# Surrogate-model predictions for known or invented materials (not first-principles results)

[ML-HSE06] amorphous Si₂₂.₆Al₁₇.₁O₃₉.₂N₂₁.₁ (remark: a learned potential made the glass): estimated gap with tail states = 4.5 eV
[ML-r2SCAN+D3] amorphous silicon-arsenic-antimony-sulfur (24 at.% Si, 25 at.% As, 12 at.% Sb and 39 at.% S) (remark: a learned potential made the glass): estimated gap without tail states = 1.8 eV
[ML-r2SCAN+D3] amorphous gallium-germanium-antimony-tellurium-selenium (14 at.% Ga, 17 at.% Ge, 9 at.% Sb, 45 at.% Te and 15 at.% Se) (remark: a learned potential made the glass): estimated gap without tail states = 1.2 eV
[ML-HSE06] amorphous Si51Ti49 oxynitride with 5% N (remark: a learned potential made the glass): estimated gap with tail states = 3.8 eV
[ML-r²SCAN] amorphous Si55Sc45 oxynitride with 40% N (remark: a learned potential made the glass): estimated gap with tail states = 3.1 eV
[ML-r2SCAN+D3] amorphous arsenic-antimony-tellurium (27 at.% As, 18 at.% Sb and 55 at.% Te) (remark: a learned potential made the glass): estimated gap without tail states = 1.0 eV
[ML-r2SCAN+D3] amorphous germanium-arsenic-antimony-tellurium (9 at.% Ge, 15 at.% As, 9 at.% Sb and 67 at.% Te) (remark: a learned potential made the glass): estimated gap without tail states = 0.9 eV
[ML-r2SCAN+D3] amorphous arsenic-antimony-selenium (22 at.% As, 13 at.% Sb and 65 at.% Se) (remark: a learned potential made the glass): estimated gap without tail states = 1.5 eV